Estimates, from a fitted model

For each compound: ML-estimated refractive index n; ML-estimated volume per atom [Å³]; ML-estimated formation enthalpy [eV/atom]; ML-estimated bulk modulus [gigapascals]
Fe₀.₆₉Zn₀.₃₁O (Fm3̄m), 2.3, 10.3, -1.6, 156
GeSeO4, 1.8, 13.6, -1.4, 36.4
As₂Se₅O₁₆, 1.9, 14.1, -1.0, 30.9
Sr₆TePd₃W₃O₂₁, 2.2, 13.2, -2.4, 129
K₂Be₀.₉₆Cu₀.₀₄F₄, 1.3, 15.1, -3.3, 31.5
Gd₂HgO₄, 2.1, 15.6, -2.9, 111
MgH₄NF₃, 1.4, 8.4, -1.9, 33.4
AlF₆Sc, 1.4, 13.5, -4.1, 49.3
Rb₂SrS₂O₁₄H₁₂ (P2₁/c), 1.5, 11.7, -1.5, 23.8
CaMg₄Si₂F₁₈, 1.4, 11.8, -3.8, 69
La4Au2Se9, 3.2, 25, -1.6, 62
AgMnF₃, 1.6, 13.4, -2.2, 77
AlZnSbTe, 3.0, 29, -0.43, 54
Cs₂Mg₂Se₃O₁₂, 1.6, 16.3, -1.7, 35.1
Rb₂Ba₂S₃O₁₂, 1.6, 15.8, -2.3, 37.8
TbOF, 1.8, 13.5, -4.2, 140
Cs₂Re₀.₈₄Mo₀.₁₆F₆ (P3̄m1), 1.5, 19.0, -2.8, 21.6
Cs₃KPt₂Br₃Cl₉, 1.8, 30, -1.4, 12.0
K₃Cd₁₂InP₁₀, 3.4, 24, -0.32, 48.5
CsZnF₃ (cesium zinc trifluoride), 1.5, 17.1, -2.9, 43.3
In₃B₂N₅, 2.4, 11.6, -0.40, 165
Ag₂BeF₄, 1.6, 13.1, -2.1, 50
K₂WO₆H₄, 1.6, 13.4, -1.7, 23.3
Na2Mg2Cr5H2O16, 2.0, 12.5, -2.0, 44.2
BaMgCu2S6, 2.6, 21, -1.0, 52
K₂BeH₄, 1.6, 15.7, -0.35, 17.7
Cd₀.₆₄Pb₀.₃₆F₂, 1.6, 14.8, -2.4, 76
Rb₂PtO₃, 2.0, 18.6, -1.2, 45.7
Mn₃Al₇ClO₁₃, 1.8, 10.7, -3.1, 173
BaMnF₆, 1.6, 13.7, -3.2, 47.9
GaSbTeCl₁₂, 1.9, 30, -0.9, 10.4
Na₂Bi₆Sb₂SO₁₈, 2.2, 14.4, -1.5, 69